Surrogate-model predictions

Crystal	Symmetry	Case	Functional	Remark	Result
monoclinic hafnium dioxide	P2_1/c	complex of beryllium substituting for hafnium and lanthanum substituting for hafnium	estimated HSE06	-	binding energy (positive if they attract) (Fermi level at the host's own trapped hole's level) 1.31 eV
4H-carborundum	-	complex of bismuth substituting for silicon and a carbon interstitial	ML-HSE06	shallow levels aren't counted	transition level below conduction band (+2/+1) 2.16 eV
monoclinic indium gallium zinc oxide	P2/m	complex of iron substituting for indium and germanium substituting for indium, ordered alloy phase	ML-estimated HSE06	-	binding energy (positive if they attract) (Fe_In(+1) + Ge_In(+1) → Fe_In–Ge_In(+2)) -0.25 eV
baddeleyite (zirconium oxide)	-	complex of phosphorus substituting for oxygen and silicon substituting for zirconium	ML-HSE06	-	binding energy (positive if they attract) (P_O(-1) + Si_Zr(0) → P_O–Si_Zr(-1)) 1.51 eV
gallium(III) nitride	-	complex of tungsten substituting for gallium and a gallium interstitial	estimated HSE06	-	binding energy (positive if they attract) (Fermi level at mid-gap) 0 eV
elemental silicon	-	complex of substitutional bismuth and the iron interstitial	surrogate HSE06	-	binding energy (positive if they attract) (Bi_Si(+1) + Fe_i(+1) → Bi_Si–Fe_i(+2)) -0.37 eV
α-quartz germanium oxide	-	complex of niobium substituting for germanium and the hydrogen interstitial	ML-predicted HSE06	-	binding energy (positive if they attract) (Fermi level at mid-gap) -0.56 eV
zinc-blende GaAs	F-43m	Mo on Ga's site next to Zr on Ga's site	ML-predicted HSE06	-	binding energy (positive if they attract) (Mo_Ga(+1) + Zr_Ga(+1) → Mo_Ga–Zr_Ga(+2)) -0.11 eV
trigonal silicon dioxide	P3_221	bromine interstitial migration, α-quartz, -1 charge state	ML-predicted HSE06	-	migration barrier 0.27 eV
CdTe	F-43m	S migration by the interstitial mechanism, zinc-blende, charge -2	ML-r2SCAN	-	migration barrier 1.03 eV
molybdenite (molybdenum(IV) sulfide)	P6_3/mmc	complex of hafnium substituting for molybdenum and a vacancy on the sulfur sublattice	surrogate HSE06	-	binding energy (positive if they attract) (Hf_Mo(-1) + v_S(0) → Hf_Mo–v_S(-1)) 0.44 eV
cubic indium sesquioxide	Ia-3	tungsten interstitial migration, bixbyite, +6 charge state	ML-r2SCAN	-	migration barrier 1.78 eV
magnesia	-	complex of chlorine substituting for oxygen and the hydrogen interstitial	ML-predicted HSE06	shallow levels aren't counted	transition level above valence band (+2/0) 4.4 eV
aluminium nitride	-	complex of arsenic substituting for aluminum and cadmium substituting for aluminum	ML-predicted HSE06	-	binding energy (positive if they attract) (As_Al(0) + Cd_Al(-1) → As_Al–Cd_Al(-1)) 0.25 eV
α-aluminium oxide	-	complex of silicon substituting for aluminum and the sodium interstitial	estimated HSE06	-	binding energy (positive if they attract) (Si_Al(-3) + Na_i(-1) → Si_Al–Na_i(-4)) 1.61 eV
zinc-blende boron nitride	-	complex of tantalum substituting for boron and the lithium interstitial	ML-predicted HSE06	shallow levels aren't counted	transition level above valence band (+1/0) 4.29 eV